bilayer CuTe2I | ML-r2SCAN+rVV10 (remark: this method failed a lab check) | work of separation: 0.30 J/m²
2L-TaCoTe3 | ML-r2SCAN+rVV10 (remark: this method failed a lab check) | work of separation: 0.34 J/m²
2L-BaSbSe2F | ML-r2SCAN+rVV10 (remark: this method failed a lab check) | work of separation: 0.33 J/m²
2L-AgGaP2Se6 | ML-r2SCAN+rVV10 (remark: this method failed a lab check) | work of separation: 0.27 J/m²